Estimated by a model fitted to DFT

θ-Al<sub>2</sub>O<sub>3</sub>, defect pair of a Ga atom occupying an Al lattice site and the Co interstitial by estimated HSE06 (remark: shallow levels aren't counted) -> (+2/+1) defect level above the top of the valence band 2.37 eV
ZnO (P63mc), Pt migration by the interstitial mechanism, wurtzite, charge +2 by ML-r²SCAN -> migration barrier 1.23 eV